These calculated values have been blurred a little, so none is exact

- zinc-blende SiGe in F-43m, vacancy on the Ge site next to a H atom at an interstitial site, an ordered alloy: approximate HSE06 (remark: v_Ge–H_i(0) can rearrange into a lower defect; v_Ge–H_i(-1) can rearrange into a lower defect) distance of the 0/-1 level below the conduction band 0.25 eV